Neural-network predictions

ML-r2SCAN+U run on La5Ti5O17 in Pnnm finished: ΔEf = -3.63 eV atom⁻¹
ML-r²SCAN run on La4GeCSb in Cmcm finished: ΔEf = -0.80 eV atom⁻¹